Estimates, from a fitted model

# ML-estimated linear expansion coefficient [10⁻⁶ K⁻¹]; ML-estimated melting point [K]; ML-estimated Young's modulus [gigapascals]; ML-estimated average volume per atom [Å^3]
Sn2Sr 18, 1100, 52, 32.0
Si2N 4.6, 1600, 190, 13.87
La0.15Mg0.85 18, 980, 54, 25.8
MgAlGa 20, 800, 63, 18.60
F2LiTe4 24, 670, 32.6, 23.6
Zr0.96Pb0.04O2 7.7, 2600, 227, 11.46
Ge2LaNaO6 10, 1500, 110, 13.69
Ba3Lu2Re6Br2O26 16, 1300, 52, 17.17
LuO3Sm 9, 2500, 197, 13.96
AgAlO8W2 8, 1300, 135, 11.84
Ca4.9Tb0.1P3O12Li 12, 1800, 107, 12.40
AsCuLi2 23, 1200, 98, 14.40
CeNd3Zn6 16, 1200, 70, 22.7
Fe1.52Rh0.48 10, 1700, 171, 12.86
Ge0.77I0.23O2 (P42/mnm, No. 136) 11, 1200, 140, 12.27
Pb0.9Cd0.1Te 21, 1100, 58, 33.0
Ga9SnTa3 12, 1200, 157, 17.41
Y0.01Mg3.39Zn0.1P2 13, 1600, 81, 21.0
Ca2O3Zn 13, 1900, 160, 12.84
Au2MoO6 14, 910, 64, 14.03
Li0.6Co0.7Ni0.3O2 13, 1300, 159, 9.02
KTb(WO4)2 10, 1600, 99, 13.29
ErLi2O8Te 17, 1200, 117, 11.29
Mo2Se8Ti 15, 990, 40.5, 24.2
ordered Rb0.75Li0.25Cl 40, 850, 21.6, 31.1
Cu3O4 8, 1100, 114, 10.55
RbEuSnS3F2 19, 1100, 44.7, 23.0
CrRh2Se (P63/mmc) 10, 1500, 149, 14.60
AgO8W2Yb (C2/c, No. 15) 9, 1600, 126, 12.56
GePdTm 13, 1800, 140, 18.60
Mg3.49Y0.01Ge1.7P0.3 15, 1300, 100, 21.1
BaBiTm 14, 1800, 57, 35.1